Surrogate-model predictions

ML-r2SCAN+rVV10 predicts that a film of antiperovskite Ti3AlN (110) on WC-type MoP (10-10) has a W_sep of 4.14 J/m2.
ML-r2SCAN+rVV10 gives a film of hexagonal Cr2AlC (10-10) on tetragonal GeO2 (100) (remark: this method failed a lab check: work of separation) a W_sep of 1.64 J/m2.
ML-r2SCAN+rVV10 predicts that a film of fcc Co (111) on bcc Na (100) has a W_sep of 1.35 J/m2.
ML-r2SCAN+rVV10 predicts that a film of hexagonal Pd2Ge (11-21) on tetragonal MgF2 (101) (remark: this method failed a lab check: work of separation) has a W_sep of 0.47 J/m2.
ML-r2SCAN+rVV10 gives a film of cubic ZrB12 (100) on tetragonal Nb3Si (100) a W_sep of 4.24 J/m2.
ML-r2SCAN+rVV10 gives a film of orthorhombic CuTe (001) on rock-salt NdTe (100) a W_sep of 0.81 J/m2.
ML-r2SCAN+rVV10 gives a film of tetragonal ZrH2 (101) on tetragonal SrMoO4 (001) (remark: this method failed a lab check: work of separation) a W_sep of 0.87 J/m2.
ML-r2SCAN+rVV10 predicts that a film of L12 CuAu3 (110) on defect chalcopyrite ZnIn2Se4 (100) (remark: this method failed a lab check: work of separation) has a W_sep of 1.08 J/m2.
ML-r2SCAN+rVV10 predicts that a film of half-Heusler YPtSb (110) on monoclinic HfSe3 (001) has a W_sep of 0.98 J/m2.
ML-r2SCAN+rVV10 gives a Zn (0001) coating on Mo2C (110) (remark: this method has passed no lab check, and failed one on pairs that react) a W_sep of 3.14 J/m2.
ML-r2SCAN+rVV10 predicts that Fm-3m HoTe(100) on P63/mmc Co(0001) has a W_sep of 2.14 J/m2.
ML-r2SCAN+rVV10 gives Pm-3m Mg3NF3(100) on P63/mmc MoTe2(0001) a W_sep of 0.4 J/m2.